Surrogate-model predictions

According to ML-predicted r²SCAN+rVV10, YPtSb(110) (F-43m) with an Ir(111) (Fm-3m) overlayer (remark: this method failed a lab check: work of separation) has a work of separation of 3.2 J/m².

At the ML-predicted r²SCAN+rVV10 level, BaF2(111) (Fm-3m) with a TaNi3(001) (Pmmn) overlayer (remark: this method failed a lab check: work of separation) shows a work of separation of 0.7 J/m².

At the ML-predicted r²SCAN+rVV10 level, P63/mmc La(0001) on Pm-3m TlBr(110) (remark: this method failed a lab check: work of separation) shows a work of separation of 1.21 J/m².

According to ML-predicted r²SCAN+rVV10, Co3O4(110) (Fd-3m) with an Ag2SeO4(011) (Fddd) overlayer has a work of separation of 1.39 J/m².

At the ML-predicted r²SCAN+rVV10 level, GaN(110) (F-43m) with a KErTe2(10-11) (R-3m) overlayer shows a work of separation of 0.65 J/m².

According to ML-predicted r²SCAN+rVV10, FePd(101) (P4/mmm) with an In(001) (I4/mmm) overlayer has a work of separation of 2.33 J/m².

According to ML-predicted r²SCAN+rVV10, TiO2(110) (P4_2/mnm) with an Ag2F(01-11) (P-3m1) overlayer (remark: this method failed a lab check: work of separation) has a work of separation of 1.52 J/m².

According to ML-predicted r²SCAN+rVV10, MgB9N(0001) (R-3m) with an YB12(111) (Fm-3m) overlayer (remark: this method failed a lab check: work of separation) has a work of separation of 5.68 J/m².